Values estimated by a neural network for materials that may not exist (not calculations).

When InS in R3̄m is calculated with ML-r2SCAN+rVV10 and r2SCAN, the intensity of the strongest infrared line is 498 km/mol.
When KRb₃Co₄P₄O₁₆ in P1̄ is calculated with ML-r2SCAN and HSE06, the intensity of the strongest infrared line is 2775 km/mol.
When ZrI₃ in P1̄ is calculated with ML-r2SCAN+U+rVV10 and HSE06, the intensity of the strongest infrared line is 175 km/mol.
When Fr₂NaCoF₆ in Immm is calculated with ML-r2SCAN+U and HSE06, the intensity of the strongest infrared line is 518 km/mol.
When Ca6ZrSe8 in Fm-3m is calculated with ML-r2SCAN+rVV10 and r2SCAN, the intensity of the strongest infrared line is 2593 km/mol.
We ran ML-r2SCAN+rVV10 and HSE06 on KGdSe₂ in R3̄m and found that its intensity of the strongest infrared line is 583 km/mol.
When Cd₃SeS₂ in Fdd2 is calculated with ML-r2SCAN and HSE06, the intensity of the strongest infrared line is 350 km/mol.
We ran ML-r2SCAN on K₂Mo(BrO₃)₆ in R3m and found that its intensity of the strongest infrared line is 5180 km/mol.
When Sc₄TiSe₈ in C2/m is calculated with ML-r2SCAN, the intensity of the strongest infrared line is 2167 km/mol.
We ran ML-r2SCAN and PBEsol+U on Si₂As₂O₇ in C2 and found that its intensity of the strongest infrared line is 1988 km/mol.
When Ga₄BSb₅ in P3₁ is calculated with ML-r2SCAN+rVV10 and r2SCAN, the intensity of the strongest infrared line is 294 km/mol.
We ran ML-r2SCAN+rVV10 and r2SCAN on La₂Dy₃Ag₅As₇ in Cm and found that its intensity of the strongest infrared line is 713 km/mol.